Compound & Space group & System & Method & Remark & Result \\
\hline
Mn5PuS8 & F-43m & (100) surface & ML-RPBE & - & RPBE-calculated carbon adsorption energy ΔE_C* 3.9 eV \\
CaAg2Ge & P-1 & (100) surface & ML-r2SCAN+rVV10 & - & surface energy 1.0 J/m^2 \\
amorphous silicon lanthanum titanium oxide (Si0.61La0.25Ti0.14O1.875) & - & - & an ML model of a learned potential & - & mass density (ρ) 3.5 g cm⁻³ \\
Cd2SeS & P-4m2 & Cl_Se defect & ML-HSE06 & further charges may be stable & (1+/0) charge transition level above the VBM 1.7 eV \\
Be3Tl2Te4 & I-4m2 & - & ML-r2SCAN & - & estimated band gap 0.9 eV \\
Sb2B3C(0 0 1) & Fmmm & - & ML-r2SCAN & - & work function φ 4.5 eV \\
CdAsF5 & C2/c & - & ML-r2SCAN & - & m_h* 3 m0 \\
YTlO3 & Pnma & Tl_Y defect & ML-r2SCAN with HSE06 band edges & further charges may be stable & (1+/0) charge transition level above the VBM 0.7 eV \\
Ra5Bi2O2 & P4/mmm & - & ML-G0W0 with spin-orbit coupling & - & estimated band gap 0.7 eV \\
MoO2(101) [P4_2/mnm] on top of SnO2(100) [P4_2/mnm], lattice match 3 & - & - & ML-r2SCAN+rVV10 with HSE06 band edges & this method failed a lab check & Φ_Bn -0.4 eV \\
Mn2Cr3O12 & P21/c & - & ML-r2SCAN+U & - & bulk elastic modulus 32 GPa \\
Au2Bi on InGaP2(110) & - & - & ML-r2SCAN & - & interfacial energy 0.4 J/m^2 \\